compound & theory & density [g/cm³] \\
\hline
amorphous As18Ge6S76 & an ML model of a learned potential & 2.5 \\
non-crystalline Si-Sc-Ti-O (cation ratio Si:Sc:Ti = 54:39:7) & an ML model of a learned potential & 2.8 \\
amorphous As84La9Al7 oxynitride with 28% N & an ML model of a learned potential & 4.3 \\
non-crystalline germanium-silicon-tellurium-selenium (7 at.% Ge, 4 at.% Si, 42 at.% Te and 47 at.% Se) & an ML model of a learned potential & 4.7 \\
non-crystalline Si26.2Y11.3La1.6O39.6N21.3 & an ML model of a learned potential & 3.7 \\
non-crystalline Si19.6Sc11Sr10.2O46.2N13 & an ML model of a learned potential & 3.4 \\
amorphous As97Sr3 oxynitride with 16% N & an ML model of a learned potential & 3.9 \\
non-crystalline Si16.7Ti9.6Al7.5Y1.8O60.6N3.9 & an ML model of a learned potential & 2.9 \\
non-crystalline Si18.6Ta10.3Sr9.1O42.2N19.8 & an ML model of a learned potential & 4.7 \\
amorphous Si68Al16Ti16 oxide & an ML model of a learned potential & 2.4 \\
amorphous As12Sb13In10S65 & an ML model of a learned potential & 3.6 \\
non-crystalline Y14.7Si12Sc12O56.5N4.9 & an ML model of a learned potential & 4.0 \\
amorphous Se83Y17 oxide & an ML model of a learned potential & 3.8 \\
non-crystalline silicon-tellurium-sulfur (11 at.% Si, 39 at.% Te and 50 at.% S) & an ML model of a learned potential & 3.7 \\
amorphous Al30Si30Y23Ti17 oxide & an ML model of a learned potential & 3.5 \\
non-crystalline germanium-silicon-arsenic-sulfur (22 at.% Ge, 13 at.% Si, 17 at.% As and 48 at.% S) & an ML model of a learned potential & 2.9 \\
non-crystalline Ti17Si16.7La2.5O49.1N14.7 & an ML model of a learned potential & 3.6 \\
non-crystalline La-Si-Ti-O (cation ratio La:Si:Ti = 69:28:3) & an ML model of a learned potential & 5.3 \\
non-crystalline indium-germanium-selenium (18 at.% In, 19 at.% Ge and 63 at.% Se) & an ML model of a learned potential & 4.6 \\
amorphous Si63Mg37 oxide & an ML model of a learned potential & 2.5 \\
non-crystalline Si-Sr-O (cation ratio Si:Sr = 69:31) & an ML model of a learned potential & 3.0 \\
non-crystalline Si-Sc-Y-O (cation ratio Si:Sc:Y = 48:30:22) & an ML model of a learned potential & 3.4 \\
amorphous Si88Ti9Sc3 oxynitride with 10% N & an ML model of a learned potential & 2.4 \\
amorphous As55Sb6Se29Te10 & an ML model of a learned potential & 4.7 \\
amorphous Sb14Te86 & an ML model of a learned potential & 6.0 \\
non-crystalline germanium-antimony-tellurium-sulfur (7 at.% Ge, 53 at.% Sb, 35 at.% Te and 5 at.% S) & an ML model of a learned potential & 5.9 \\
amorphous Si58La28Y14 oxynitride with 33% N & an ML model of a learned potential & 4.3 \\
non-crystalline Al27.6Si11.3O55.6N5.5 & an ML model of a learned potential & 2.8 \\
amorphous Ti79Si18Y3 oxide & an ML model of a learned potential & 3.9 \\
non-crystalline silicon-arsenic-sulfur (24 at.% Si, 9 at.% As and 67 at.% S) & an ML model of a learned potential & 1.9 \\
non-crystalline Ge23.5Al14.4O49.1N13 & an ML model of a learned potential & 3.6 \\
amorphous Mg54Si37Ti9 oxide & an ML model of a learned potential & 2.8 \\